compound	symmetry	theory	static permittivity
Ba₆BiScB₆O₁₈	No. 148	ML-HSE06 hybrid DFT	15
Sc2ZrO5	Cmcm	ML-r2SCAN meta-GGA	14
GaBeCd₂Si₂As₅S	No. 1	ML-HSEsol	11
K₂(C₂O₄)(HTaO₃)₂·4H₂O	No. 2	ML-r2SCAN and HSE06	7
TiZr₂Ca₃N₆	No. 157	ML-r2SCANh	85
Sr2BN2Br	P21/m	ML-r2SCAN meta-GGA	8
Co₂TcO₇H₃	No. 11	ML-r2SCAN+U and HSE06	7
CaCsAsS₄	No. 11	ML-r2SCAN and r2SCAN+rVV10	8
C₁₆H₁₅N	No. 4	ML-r2SCAN and r2SCAN+rVV10	3.7
Ba2Cu5F14	C2/c	ML-r2SCAN0	8
Ag₃NTeO₃	No. 161	ML-r2SCAN meta-GGA	11
Sr6N3Cl2F	P-3m1	ML-r2SCAN meta-GGA	15